Estimates for ideal, clean interfaces

- Cmcm Pd3S(001) on P4/mmm TiAlN2(001) [rock salt (100)]: ML-predicted r²SCAN+rVV10 ideal work of separation (W<sub>sep</sub>) 2.2 J m-2